{"compound": "crystalline MoTiN2 on amorphous SiO2", "method": "ML-r²SCAN", "remark": "a learned potential made the glass", "work of separation W_sep without relaxation [J/m2]": 0.83}
{"compound": "amorphous As14Te86", "method": "an ML model of a learned potential", "ρ_mass [g/cm3]": 5.75}